Properties predicted by machine learning for possibly hypothetical materials (not simulated directly).

## Hg0.375Zn0.5Cd0.125Te/CdSe1−xTex (x = 0.625) heterostructure grown on Zn0.375Cd0.625Te(001)
ML-HSE06 + SOC results
remark: this method failed a lab check
valence band offset of the first layer with respect to the second layer: 0.36 eV